# Learned estimates of DFT results for possibly hypothetical materials (not calculations)

[ML-r²SCAN+rVV10, without spin-orbit coupling, averaged at 300 K, over all directions] MnMg4Se5 (space group I-4): ⟨m_h*⟩ = 2.38 m_e
[ML-r²SCAN+rVV10] K2UO2F4 (space group C2/m): m_h* = 11.0 m_e
[ML-r²SCAN+U] K17Ga5O16 (space group Cm): m_h* = 27.3 m_e
[ML-DFT (r2SCAN)] NbTaZnRa3O9 (space group P3m1): m_h* = 2.45 m_e
[ML-DFT (r2SCAN)] SnSi2N2 (space group Cmc21): m_h* = 0.58 m_e
[ML-r²SCAN+rVV10] LuLaB2H4O4 (space group P21/m): m_h* = 1.57 m_e
[ML-DFT (r2SCAN)] KH7C3O3 (space group C2/m): m_h* = 4.7 m_e
[ML-r²SCAN+rVV10] TlRbSiTe2S (space group C2/m): m_h* = 0.91 m_e